crystal	space group	case	functional	remark	result
GdRaSi4N7	P63mc, #186	-	ML-r2SCAN	-	CBM effective mass 0.51 m_0
terbium magnesium titanium oxide (Tb2MgTiO6)	P21/c, #14	-	ML-r2SCAN	-	E_form -3.61 eV atom⁻¹
SnMn2Ta6Sb3O21	Imma, #74	-	ML-r2SCAN+U	without LO-TO splitting	highest optical phonon frequency at Γ 867 1/cm
LaRh2(111) (Fd-3m)/InBO3(10-11) (R-3c) contact	-	-	ML-r2SCAN+rVV10 with HSE06 band edges	this method failed a lab check	Ec − EF at the interface 0.77 eV
BaCaBiSbO6	P222	Y on Sb's site, in the growth that favours it most	ML-r2SCAN with HSE06 band edges	further charges may be stable	ΔHf (EF = E_VBM + Eg/2) 0.41 eV
Y3Sc7Ni4	C2/m	-	ML-r2SCAN	-	E_form -0.20 eV atom⁻¹
MnIr intermetallic	Cmcm, #63	(010) face	ML-r2SCAN	-	γ_surf 2.35 J/m^2
strontium titanium oxide (SrTi2O5)	Pnma, #62	Pm substitutional on Sr (PmSr)	ML-r2SCAN with HSE06 band edges	further charges may be stable; 4f levels left out	(+1/0) charge transition level above the VBM 4.13 eV
Sr0.55Si0.45O1.34N0.07 glass	-	-	an ML model of a learned potential	-	density ρ 3.73 g/cm³
AlN(11-20) (P63mc)/CaPtF6(01-12) (R-3) heterostructure	-	-	ML-r2SCAN+rVV10 with HSE06 band edges	-	VBO (film relative to the substrate) 1.59 eV
aluminum gallium iron oxide (Al3GaFe2O9)	P2/m, #10	-	ML-r2SCAN	-	orientation-averaged linear expansion coefficient α(300 K) 5.0 10⁻⁶/K
Nb4AgRbN2S20	P1, #1	-	ML-HSEsol	-	electronic part of the relative permittivity (εel) 5.25
NiAl(110) (Pm-3m)/Mg3NF3(100) (Pm-3m) junction	-	-	ML-r2SCAN+rVV10	this method failed a lab check	work of separation 0.99 J/m^2
Y3Co2B2N3	I4/mmm	-	ML-PBEsol	-	shear modulus 117 GPa
barium hafnium selenide (Ba3HfSe5)	Pnn2, #34	-	ML-r2SCAN+rVV10	-	E_form -2.11 eV atom⁻¹
Cs2O(10-14) (R-3m)/BaTe3(100) (P-421m) heterostructure, coincidence cell 2	-	-	ML-r2SCAN+rVV10 with HSE06 band edges	-	VBO (film relative to the substrate) 0.62 eV
manganese silicon nitride (MnSiN2)	Pna21, #33	-	ML-r2SCANh	-	static εr 9.9
ZrGe2(010) (Cmcm)/Ag(110) (Fm-3m) junction	-	-	ML-r2SCAN+rVV10	this method failed a lab check	work of separation 2.10 J/m^2
yttrium fluoride (YF3)	P63/m, #176	Pd substitutional on Y (PdY)	ML-HSE06	further charges may be stable	(0/-1) charge transition level above the VBM 3.86 eV
MgSi3S2	R-3m, #166	migration of the Si vacancy, ion charge: 3, path: the easiest	ML-HSE06 on a learned potential's paths	-	migration energy barrier 0.85 eV
silver silicide (AgSi4)	I4/m, #87	-	ML-r2SCAN	-	bulk resistivity at room temperature 24.7 μΩ cm
K7Li3Ac2Sb2Te14	Cm	-	ML-r2SCAN+rVV10	without LO-TO splitting	highest optical phonon frequency at Γ 281 1/cm
amorphous Ga37Si18Sb6Te17Se22	-	-	ML-r2SCAN+D3	a learned potential made the glass	estimated gap without tail states 1.52 eV
Cd3Mg on amorphous HfO2, interfacial oxygen 4.5 nm⁻²	-	-	ML-r2SCAN	a learned potential made the glass; this method failed a lab check	effective work function 4.18 eV